Estimates, from a fitted model

# ML-estimated band gap [electron volts]; ML-estimated bulk modulus [gigapascals]; ML-estimated volume per atom [Å³]
Co2Ru2O7 | 0.40, 191, 10.3
Hf0.92Si0.08SeS | 1.43, 38.9, 24
Na3SBrO4 | 6.20, 34.1, 16.0
Tm2BaO4 (Pnma) | 5.18, 124, 15.2
HoFe0.44Cr0.56O3 | 1.95, 188, 11.2
S3Sm (Cmcm) | 1.92, 55, 21
GeTe3 | 0.64, 24.5, 31
Eu4Sb2O | 0.70, 49.3, 29